Estimated by a model fitted to DFT

Task: estimate the ML-r2SCAN+rVV10 result for a film of tetragonal Nb<sub>3</sub>Si (100) on cubic ZrN (100).
Answer: work of interfacial separation 2.69 J/m^2